amorphous Ga2Mg2O5 on Si; ML-r²SCAN with hybrid band edges (remark: a learned potential made the glass; this method failed a lab check); conduction-edge offset (Ga2Mg2O5 relative to Si): 0.2 eV
amorphous Hf0.6Si0.4O2 on Ge7Sn; ML-r²SCAN with hybrid band edges (remark: a learned potential made the glass; this method failed a lab check); conduction-edge offset (Hf0.6Si0.4O2 relative to Ge7Sn): 3.6 eV
interface between a-Ge0.5Si0.5O1.22N0.52 and GaN; ML-r²SCAN with hybrid band edges (remark: a learned potential made the glass; this method failed a lab check); conduction-edge offset (Ge0.5Si0.5O1.22N0.52 relative to GaN): 1.8 eV
amorphous Si0.6Ge0.4O2 on SiGe; ML-r²SCAN with hybrid band edges (remark: a learned potential made the glass; this method failed a lab check); conduction-edge offset (Si0.6Ge0.4O2 relative to SiGe): 2.4 eV
interface between a-In0.7Tb0.3O0.91N0.39 and Si; ML-r²SCAN with hybrid band edges (remark: a learned potential made the glass; this method failed a lab check; 4f levels left out); conduction-edge offset (In0.7Tb0.3O0.91N0.39 relative to Si): -0.8 eV
interface between a-N0.7Y0.3O2.2 and 4H-SiC; ML-r²SCAN with hybrid band edges (remark: a learned potential made the glass; this method failed a lab check); conduction-edge offset (N0.7Y0.3O2.2 relative to 4H-SiC): 1.4 eV
amorphous Ta0.6Ge0.4O2.3 on monolayer MoSe2; ML-r²SCAN with hybrid band edges (remark: a learned potential made the glass; this method failed a lab check); conduction-edge offset (Ta0.6Ge0.4O2.3 relative to MoSe2): 0.8 eV
interface between a-Be0.6Nd0.4O1.03N0.11 and 4H-SiC; ML-r²SCAN with hybrid band edges (remark: a learned potential made the glass; this method failed a lab check; 4f levels left out); conduction-edge offset (Be0.6Nd0.4O1.03N0.11 relative to 4H-SiC): 0.7 eV
amorphous Zr0.6Y0.4O1.8 on monolayer WSe2; ML-r²SCAN with hybrid band edges (remark: a learned potential made the glass; this method failed a lab check); conduction-edge offset (Zr0.6Y0.4O1.8 relative to WSe2): 1.9 eV
interface between a-Nb0.7Ti0.3O2.35 and GaN; ML-r²SCAN with hybrid band edges (remark: a learned potential made the glass; this method failed a lab check); conduction-edge offset (Nb0.7Ti0.3O2.35 relative to GaN): 0.7 eV
amorphous Sn0.8Nb0.2O2.1 on GaN; ML-r²SCAN with hybrid band edges (remark: a learned potential made the glass; this method failed a lab check); conduction-edge offset (Sn0.8Nb0.2O2.1 relative to GaN): -0.6 eV
interface between a-InTaO4 and 4H-SiC; ML-r²SCAN with hybrid band edges (remark: a learned potential made the glass; this method failed a lab check); conduction-edge offset (InTaO4 relative to 4H-SiC): -0.6 eV
interface between a-Mg0.8La0.2O1.1 and Si; ML-r²SCAN with hybrid band edges (remark: a learned potential made the glass; this method failed a lab check); conduction-edge offset (Mg0.8La0.2O1.1 relative to Si): 1.6 eV
interface between a-Ge0.9Sm0.1O1.95 and GaN; ML-r²SCAN with hybrid band edges (remark: a learned potential made the glass; this method failed a lab check; 4f levels left out); conduction-edge offset (Ge0.9Sm0.1O1.95 relative to GaN): 1.0 eV
amorphous Si1O0.44Sb1.04 on 3C-SiC; ML-r²SCAN with hybrid band edges (remark: a learned potential made the glass; this method failed a lab check); conduction-edge offset (Si1O0.44Sb1.04 relative to 3C-SiC): 1.1 eV
interface between a-Si0.5Sm0.5O1.5N0.17 and GaN; ML-r²SCAN with hybrid band edges (remark: a learned potential made the glass; this method failed a lab check; 4f levels left out); conduction-edge offset (Si0.5Sm0.5O1.5N0.17 relative to GaN): 2.5 eV
interface between a-Al2O3 and InGaSb2; ML-r²SCAN with hybrid band edges (remark: a learned potential made the glass; this method failed a lab check); conduction-edge offset (Al2O3 relative to InGaSb2): 3.1 eV
interface between a-Hf0.6Y0.4O1.8 and WS2 monolayer; ML-r²SCAN with hybrid band edges (remark: a learned potential made the glass; this method failed a lab check); conduction-edge offset (Hf0.6Y0.4O1.8 relative to WS2): 2.5 eV
amorphous Sm0.8Al0.2O1.5 on GaN; ML-r²SCAN with hybrid band edges (remark: a learned potential made the glass; this method failed a lab check; 4f levels left out); conduction-edge offset (Sm0.8Al0.2O1.5 relative to GaN): 1.5 eV
amorphous Sc2Hf2O7 on monolayer WSe2; ML-r²SCAN with hybrid band edges (remark: a learned potential made the glass; this method failed a lab check); conduction-edge offset (Sc2Hf2O7 relative to WSe2): 1.8 eV
interface between a-Cu0.6Ho0.4O1.2 and WSe2 monolayer; ML-r²SCAN with hybrid band edges (remark: a learned potential made the glass; this method failed a lab check; 4f levels left out); conduction-edge offset (Cu0.6Ho0.4O1.2 relative to WSe2): 1.2 eV
interface between a-Ga0.9Zn0.1O1.45 and 4H-SiC; ML-r²SCAN with hybrid band edges (remark: a learned potential made the glass; this method failed a lab check); conduction-edge offset (Ga0.9Zn0.1O1.45 relative to 4H-SiC): -1.1 eV
interface between a-Hf0.9Dy0.1O1.19N0.51 and WS2 monolayer; ML-r²SCAN with hybrid band edges (remark: a learned potential made the glass; this method failed a lab check; 4f levels left out); conduction-edge offset (Hf0.9Dy0.1O1.19N0.51 relative to WS2): 1.8 eV
amorphous Si0.9P0.1O2.05 on Ge; ML-r²SCAN with hybrid band edges (remark: a learned potential made the glass; this method failed a lab check); conduction-edge offset (Si0.9P0.1O2.05 relative to Ge): 4.4 eV
interface between a-Ca0.6Si0.4O1.4 and SiGe; ML-r²SCAN with hybrid band edges (remark: a learned potential made the glass; this method failed a lab check); conduction-edge offset (Ca0.6Si0.4O1.4 relative to SiGe): 2.5 eV
amorphous Si0.6Hf0.4O1.71N0.19 on Si; ML-r²SCAN with hybrid band edges (remark: a learned potential made the glass; this method failed a lab check); conduction-edge offset (Si0.6Hf0.4O1.71N0.19 relative to Si): 2.0 eV
interface between a-IrO1.22N0.52 and GaN; ML-r²SCAN with hybrid band edges (remark: a learned potential made the glass; this method failed a lab check); conduction-edge offset (Ir1O1.22N0.52 relative to GaN): 0.7 eV
interface between a-Ta0.9Dy0.1S2.4 and WS2 monolayer; ML-r²SCAN with hybrid band edges (remark: a learned potential made the glass; this method failed a lab check; 4f levels left out); conduction-edge offset (Ta0.9Dy0.1S2.4 relative to WS2): 0.5 eV
amorphous Sr0.6Ti0.4O1.4 on GaN; ML-r²SCAN with hybrid band edges (remark: a learned potential made the glass; this method failed a lab check); conduction-edge offset (Sr0.6Ti0.4O1.4 relative to GaN): 1.8 eV
interface between a-Sn0.8Hf0.2O1.22N0.52 and WSe2 monolayer; ML-r²SCAN with hybrid band edges (remark: a learned potential made the glass; this method failed a lab check); conduction-edge offset (Sn0.8Hf0.2O1.22N0.52 relative to WSe2): -0.8 eV
interface between a-Si3N4 and GaN; ML-r²SCAN with hybrid band edges (remark: a learned potential made the glass; this method failed a lab check); conduction-edge offset (Si3N4 relative to GaN): 1.9 eV
interface between a-Ti0.8Mg0.2O1.54N0.17 and GaN; ML-r²SCAN with hybrid band edges (remark: a learned potential made the glass; this method failed a lab check); conduction-edge offset (Ti0.8Mg0.2O1.54N0.17 relative to GaN): 0.5 eV